* SrCa2Si3Ge3Rh6 (space group P3m1): ML-r²SCAN bulk modulus 96 GPa
* PtLa4Se2S (space group No. 10): ML-r2SCAN+rVV10 plasma frequency ωp 2.48 eV
* TaYNi2O6 (space group No. 146): ML-r2SCAN+U shear modulus G 75 GPa
* junction between β-AlInxGa1−xO3 (x = 0.25) and β-Ga2O3, coherently strained to (−201)-oriented β-Al0.75Ga1.25O3: an ML model of a dielectric-dependent hybrid + SOC (remark: this method failed a lab check) CBM of the second layer relative to the first layer -0.61 eV
* TaS2(0001) [P6_3/mmc]/4H SiC(0001)A contact: ML-r2SCAN+rVV10 with HSE06 band edges (remark: this method failed a lab check) n-type barrier height 1.18 eV
* Os3Pd–SiO2 interface: ML-r²SCAN (remark: a learned potential made the glass) unrelaxed work of separation 0.59 J/m^2
* GaCaCOCl4 (space group No. 2): ML-r2SCAN+rVV10 (remark: without LO-TO splitting) highest phonon wavenumber at q = 0 (without LO–TO splitting) 2233 cm⁻¹
* Rb2RhScF6 (space group Fm-3m): ML-r2SCAN+U conduction-band effective mass 1.99 mₑ
* Zn3Ti2Si (space group No. 194), (10-10) surface plane: ML-r²SCAN electron work function 4.17 eV
* Pt2NaS3 (space group No. 166), (11-20) surface plane, from the bulk band edges: ML-r2SCAN+rVV10 valence band maximum below the vacuum level 5.74 eV
* PtTiGe (space group No. 216), H in an interstitial position: an ML model of the study of a defect (r2SCAN, against HSE06's band edges) (remark: further charges may be stable) defect formation energy (DFE) with EF at the center of the band gap, under defect-favoring growth conditions 1.88 eV
* Mg4Se3Te (space group No. 31), Ni on the Se site: ML-HSE06 (remark: further charges may be stable) charge-state transition level (+1/0) referenced to the VBM 1.20 eV
* ZnPt3La3 (space group No. 63): ML-r²SCAN predicted electronic band gap 0.00 eV
* wurtzite-stannite CCdTS, pair of Cu_Sn and Sn_Cu antisite defects, charge: 0: ML-r²SCAN ΔE for site exchange of a nearby atom pair 1.71 eV
* TaHfBaNaO6 (space group No. 129), (111) surface plane: ML-r²SCAN surface energy 1.39 J/m^2
* SnIn4S4 (space group No. 205): ML-r²SCAN ε_inf 7.59
* Sr6Sb2AsP (space group No. 18), temperature: 300: ML-r2SCAN+rVV10 average lattice thermal conductivity κL at 300 K without isotope scattering (Boltzmann transport equation, r2SCAN) 0.85 W/(m·K)
* Hf2Bi (space group C2/m), Hf and Bi on each other's sites, charge: 0: ML-r²SCAN ΔE for site exchange of a nearby atom pair 2.08 eV
* GaH3 (gallium trihydride) (space group No. 63): ML-r²SCAN (remark: without LO-TO splitting) highest phonon wavenumber at q = 0 (without LO–TO splitting) 2292 cm⁻¹
* TeNb4S8 (space group No. 194): ML-r²SCAN predicted electronic band gap 0.00 eV
* interface between V(110) and baryte-type BaSO4(001): ML-r2SCAN+rVV10 with HSE06 band edges n-type barrier height 2.74 eV
* La2RhIn8 (space group P4/mmm): ML-r²SCAN E_f -0.58 eV/atom
* Ca4GeSb4 (space group No. 31), Ge-on-Sb antisite: ML-r2SCAN with HSE06 band edges (remark: further charges may be stable) charge-state transition level (+1/0) referenced to the VBM 0.01 eV
* VCoO4 (space group No. 63): ML-r2SCAN+rVV10 predicted electronic band gap 1.23 eV